These calculated values have been blurred a little, so none is exact

Task: estimate the approximate HSE06 result for one H atom in an interstitial position immediately neighbouring the Al vacancy in θ-Al2O3.
Answer: binding energy (positive if they attract) (v_Al(-1) + H_i(+1) → v_Al–H_i(0)) 1.83 eV